Within ML-r2SCAN, Hf₃SiN₃ (P6₃/m, No. 176) is found to have a bulk modulus of 206 GPa.
OsBiTiDy (Cmmm, No. 65) was studied in ML-PBEsol, where its shear modulus equals 36.7 GPa.